# Output of a DFT surrogate for materials that may not exist

- non-crystalline Sb48As19Se33: ML-r²SCAN+rVV10 (remark: a learned potential made the glass) density 5.53 g/cm³
- YFeAg14F24 (P21, no. 4): ML-r²SCAN shear modulus 10.5 GPa
- Ag2CdSiS4 (I-42m, no. 121): ML-r²SCAN electronic permittivity by r2SCAN 5.87
- non-crystalline 44.4SiO2-17Ta2O5-29.2MgO-9.4TiO2 (mol%): ML-HSE06 (remark: a learned potential made the glass) estimated gap with tail states 4.69 eV